The following values are all machine-learning estimates of the named functional's results, rather than calculations or measurements. Some random noise has been added.

The table lists the ML-estimated HSE06 binding energy Eb (neutral pair from neutral constituents, positive if bound) for the F_{O}-H_{O} associate in m-HfO₂ as about 2.40 eV.
The table lists the ML-estimated HSE06 binding energy of the complex (energy cost of separating the pair) for neutral pair from neutral constituents for the (N$_{O}$–Re$_{Hf}$) defect complex in monoclinic hafnia (P2$_1$/c) as about 2.1 eV.
For Te on O's site next to interstitial Al in alpha-SnO (P4/nmm), ML-estimated HSE06 gives the E_bind (neutral defects, isolated defects minus complex) as -1.2 eV.
If ML-estimated HSE06 is used for Si on N's site next to interstitial Ag in BN (F-43m), the resulting binding energy (neutral defects, positive means attraction) is about 5.8 eV.
At the ML-estimated HSE06 level, the binding energy for neutral defects (isolated defects minus complex) for a pair made of phosphorus substituting for oxygen and the platinum interstitial in alpha-quartz SiO₂ (P3₂21) is 5.64 eV.
Note that the ML-estimated HSE06 binding energy (positive if they attract) (between neutral defects) for Ag_Al–N_O in rhombohedral perovskite AlLaO3 is 0.54 eV.
The ML-estimated HSE06 value of the E_bind (positive if bound) for neutral defects for Au on Si's site next to W on Si's site in 3C-SiC (F-43m) is 1.5 eV.
Q: What is the ML-estimated HSE06 complex binding energy for neutral pair from neutral constituents (isolated defects minus complex) for a complex of an interstitial Cr atom and a vanadium dopant on a W site in 2H-WS₂ (P6₃/mmc)? A: about 2.07 eV.
With ML-estimated HSE06, the pair binding strength (energy by which the neutral pair lies below its separate neutral constituents) for a defect pair in single-layer MoTe2 with an adsorbed oxygen atom next to copper occupying one Te site is 2.3 eV.
The ML-estimated HSE06 E_bind for neutral pair from neutral constituents (positive = bound) for a Nb–Ag defect pair (Nb_{i}–Ag_{Si}) in β-Si3N4 (P63/m, #176) is 8.58 eV.
When a pair made of a Si-for-O substitution and a vanadium-for-Sc substitution in C-type scandium(III) oxide is treated with ML-estimated HSE06, the association energy (neutral defects, positive if bound) is 5.2 eV.
Note on the chlorine-on-Se substitution adjacent to an added zirconium atom on top of the layer in single-layer MoSe2: defect binding energy (pair and separate parts all uncharged, positive means bound) with ML-estimated HSE06 is 3.0 eV.
For the Pd-Zr pair (Pdᵢ–Zrᵢ) in monoclinic Ga₂O₃, the Eb (isolated defects minus complex) for neutral pair from neutral constituents at the ML-estimated HSE06 level of theory is 0.6 eV.
For a Ca substitutional on Zn next to a native Zn interstitial in zinc-blende ZnS, the complex binding energy for neutral defects (positive if bound) at the ML-estimated HSE06 level of theory is 0.4 eV.
Entry for As on N's site next to interstitial Mn in wurtzite GaN (P63mc): ML-estimated HSE06 complex binding energy for neutral pair from neutral constituents (> 0 is attractive) = 1.3 eV.
Within the ML-estimated HSE06 approximation, the pairing energy (energy cost of separating the pair) for neutral defects for the gold interstitial next to phosphorus at the indium position in cubic In2O3 takes the value 1.3 eV.
For the complex formed by a copper interstitial defect and an antimony substitutional on oxygen (Cu_i–Sb_O) in alpha-quartz SiO2, the ML-estimated HSE06 binding energy (positive if they attract) (between neutral defects) is 3.8 eV.
